Calculated results with some random noise added

Calculations on a complex of a F atom occupying an O lattice site and a missing O atom in periclase (MgO) with approximate HSE yield a binding energy (positive if they attract) (F_O(+1) + v_O(+1) → F_O–v_O(+2)) of -0.38 eV.
Calculations on a complex of a Ga atom occupying a Si lattice site and the O interstitial in 4H-CSi with approximate HSE yield a binding energy (positive if they attract) (Ga_Si(-1) + O_i(0) → Ga_Si–O_i(-1)) of -0.12 eV.
With approximate HSE, we obtain for a complex of a La atom occupying an Al lattice site and a Mg atom occupying an Al lattice site in alpha-Al<sub>2</sub>O<sub>3</sub> in R-3c a transition level above valence band (0/-1) of 1.29 eV.
With approximate HSE, we obtain for Fe<sub>i</sub> diffusion in zircon-type HfO<sub>4</sub>Si (charge state +3, unpaired electrons: 5) a migration barrier (along [0 0 1]) of 0.47 eV.
Calculations on a complex of an Al atom occupying a Zr lattice site and a Mg atom occupying a Hf lattice site in HfO<sub>4</sub>Zr in Pc (ordered alloy phase) with approximate HSE (remark: the host may rearrange around Al_Zr–Mg_Hf(-1); Al_Zr–Mg_Hf can rearrange into a lower defect) yield a transition level below conduction band (-1/-3) of 4.07 eV.
Calculations on interstitial vanadium diffusion in hexagonal La<sub>2</sub>O<sub>3</sub> (charge state +2, unpaired electrons: 3) with approximate HSE (remark: The lowest form's or the saddle's largest moves, in the smaller cell and then in HSE06, add up to over 0.8 Å, so HSE06's value is less sure) yield a migration barrier (within the (0 0 1) plane) of 1.75 eV.
Calculations on Co<sub>i</sub> diffusion in bulk 2H-Se<sub>2</sub>W (charge state 0, unpaired electrons: 1) with approximate r²SCAN (remark: At the lowest form or the saddle a carrier is only weakly bound, and spreads over much of the supercell) yield a migration barrier (within the (0 0 1) plane) of 1.12 eV.
With approximate HSE, we obtain for a complex of a Mg atom occupying a Sc lattice site and the H interstitial in cubic O<sub>3</sub>Sc<sub>2</sub> (remark: the host may rearrange around Mg_Sc(+1)) a binding energy (positive if they attract) (Fermi level at the host's own trapped hole's level) of -0.01 eV.